formula & functional & remark & work of separation with slabs frozen at the interface geometry [J/m²] \\
\hline
crystalline Ru3NbN4/amorphous Al2O3 interface & ML-r2SCAN & a learned potential made the glass & 1.45 \\